Estimates from a network trained on simulations for materials that may not exist (not calculations).

Task: estimate the ML-r2SCAN+D3 result for glassy As21Ge14Se65 (remark: a learned potential made the glass).
Answer: predicted gap without tail states 1.79 eV

Q: What does ML-r2SCAN+D3 give for glassy Ga11Si7Se59S23 (remark: a learned potential made the glass)?
A: The predicted gap without tail states is 1.52 eV.

Task: estimate the ML-DFT (r2SCAN) result for glassy Si0.59Al0.37Y0.04O0.974N0.548 (remark: a learned potential made the glass).
Answer: predicted gap with tail states 3.52 eV

Q: What does ML-r2SCAN+D3 give for glassy As32Ga11S57 (remark: a learned potential made the glass)?
A: The predicted gap without tail states is 1.84 eV.

Task: estimate the ML-r2SCAN+D3 result for glassy Si14Ge13Se66Te7 (remark: a learned potential made the glass).
Answer: predicted gap without tail states 1.78 eV

Task: estimate the ML-DFT (r2SCAN) result for glassy Al0.48Si0.31Sc0.21O1.183N0.315 (remark: a learned potential made the glass).
Answer: predicted gap with tail states 3.32 eV

Q: What does ML-DFT (r2SCAN) give for glassy 71.8SiO2-23.7Y2O3-4.5La2O3 (mol%) (remark: a learned potential made the glass)?
A: The predicted gap with tail states is 4.62 eV.

Q: What does ML-hybrid DFT (HSE06) give for amorphous Sr50Ge50 oxide (remark: a learned potential made the glass)?
A: The predicted gap with tail states is 4.62 eV.